Formula & Theory & Remark & Valence offset (film less substrate) [eV] \\
\hline
ZnSe(111)B (F-43m) on top of MoSe2(0001) (P6_3/mmc) & ML-r²SCAN+rVV10 with HSE06 band edges & - & 0.24 \\
4H SiC(10-10) on top of Rb2Te(111) (Fm-3m) & ML-r²SCAN+rVV10 with HSE06 band edges & - & -0.15 \\
Pb2ZrTiO6(100) (I4mm) [perovskite (110)] on top of AgGaS2(110) (I-42d) & ML-r²SCAN+rVV10 with HSE06 band edges & - & -1.22 \\
R-3c Al2O3(0001) on Cmc21 Ag5SbS4(010) & ML-r²SCAN+rVV10 with HSE06 band edges & - & -1.44 \\
KCuO2(010) (Cmcm) on top of AgCl(100) (Fm-3m) & ML-r²SCAN+rVV10 with HSE06 band edges & - & 0.39 \\
RbDyO2(0001) (R-3m) on top of AgScO2(0001) (R-3m) & ML-r²SCAN+rVV10 with HSE06 band edges & 4f levels left out & -0.46 \\
SrSnO3(010) (Pnma) on top of SiO2(110) (P4_2/mnm) & ML-r²SCAN+rVV10 with HSE06 band edges & - & 0.56 \\
Cu2CdGeSe4(103) (I-42m) on top of Ag4SiO4(111) (P4_2/n) & ML-r²SCAN+rVV10 with HSE06 band edges & - & 0.79 \\
CaS(100) (Fm-3m) on top of YScO3(100) (Pnma), fit 2 & ML-r²SCAN+rVV10 with HSE06 band edges & - & 1.46 \\
SrS2(112) (I4/mcm) on top of MoTe2(0001) (P6_3/mmc) & ML-r²SCAN+rVV10 with HSE06 band edges & - & 0.58 \\
GdVO4(100) (I4_1/amd) on top of HfSiO4(101) (I4_1/amd) & ML-r²SCAN+rVV10 with HSE06 band edges & 4f levels left out & -0.53 \\
Ag2O(100) (Pn-3m) on top of AgAlO2(10-10) (P6_3/mmc) & ML-r²SCAN+rVV10 with HSE06 band edges & - & 0.67 \\
Ag3AsS4(010) (Pmn2_1) on top of SnO2(100) (P4_2/mnm) & ML-r²SCAN+rVV10 with HSE06 band edges & - & 2.38 \\
P(010) (Cmce) on top of SrSi6N8(110) (Imm2) & ML-r²SCAN+rVV10 with HSE06 band edges & - & 2.20 \\
F-43m YNiBi(100) on I-42d CuInSe2(101) & ML-r²SCAN+rVV10 with HSE06 band edges & - & 0.85 \\
Tl2BeF4(100) (Pnma) on top of As2Se3(010) (P2_1/c) & ML-r²SCAN+rVV10 with HSE06 band edges & - & -1.43 \\